Compound  Symmetry  Theory  ε(0)
monoclinic Br1 I1 Zr1  #8  ML-r2SCANh  10.0
cubic As2 Sb6 Se11 Si2  #198  ML-r2SCAN and r2SCAN+rVV10  22.4
monoclinic Ge1 Na2 S4 Zn1  #10  ML-r2SCAN+rVV10  18.2
triclinic Ho2 O14 Se2 Te2 Zn1  #2  ML-r²SCAN  10.0
rhombohedral magnesium nickel oxide Mg5Ni3O8  #166  ML-r2SCAN+U and HSE06  10.1
monoclinic Cl2 Ge1 O9 W2 Zr2  #9  ML-HSE06  15.4
triclinic As3 Fe1 O9  #2  ML-r2SCAN and HSE06  7.7
tetragonal samarium protactinium oxide SmPaO4  #141  ML-r²SCAN  23.2
hexagonal C1 Ga14 O32 Sr7 Ta1  #173  ML-r2SCANh  13.2
KDyP4O12  C2/c  ML-r²SCAN  6.6
LaZrF7  P21  ML-r²SCAN  8.1
orthorhombic Ba1 O7 Sb2 Sr1  #33  ML-r²SCAN  14.6